Estimates, from a fitted model

Columns: ML-estimated stiffness coefficient C11 [GPa]; ML-estimated bulk modulus B [GPa]; ML-estimated rigidity modulus [GPa]; ML-estimated atomic volume [Å³]; ML-estimated melting temperature [K]
La0.8O0.2, 80 50 30.5 28 1611
Tm6MoS11, 120 79 38.6 21 1721
InPb3, 47 39.1 9.8 29 534
MoPd3, 310 213 87 14.6 1708
BeAs, 170 87 68 14.7 1432
Ce2Zn3Te7, 73 39.7 19.9 30 1293
AsSnTiV, 170 111 52 17.1 1516
Ga6Te10Ge, 52 31.2 15.9 31 994
YGe2Pb4Cl6, 51 30.5 12.0 28 699
LaRh2Si2, 240 120 80 17.4 2085
Cu3Se, 120 86 27.5 15.1 1119
ZrIr0.0728C0.8372, 390 198 135 13.8 2983
cadmium metaborate, 250 159 64 9.8 1505
Fe0.95Ni0.05, 210 153 73 11.8 1619
Zn0.9Ni0.1O, 210 145 45.5 11.7 1955
Mg2C, 270 98 88 13.5 1838
I4/mmm YSiNi2B2, 280 169 85 12.1 1895
MgMnNb, 160 103 53 16.8 1370
Cd2C, 170 94 44.3 16.3 963
ErRu4P12 (Im-3, cubic), 290 180 101 15.1 1702
ordered Al0.8In0.2As, 110 71 38.8 24 1586
CsNiS2F15, 21 11.2 6.1 15.2 356
Zr3Hg0.03N1.97 (I4/mmm, tetragonal), 360 192 104 14.5 2591
HgBr0.15Cl0.85 (I4/mmm, tetragonal), 23 19.2 7.9 28 522
Be2MnO4, 340 190 110 8.5 1826
KBaF3, 77 40.1 19.4 20 1324
SnSbF, 67 39.4 17.7 23 689
Hf5Ge4, 260 143 81 18.4 2288
Mg0.18Zn0.82O, 200 136 44.7 12.0 2088
Pt0.2Ag0.8, 180 135 41.2 16.5 1323
LaMn, 62 39.9 17.6 26 1139
F2, 6.3 4.01 3.52 15.2 78.0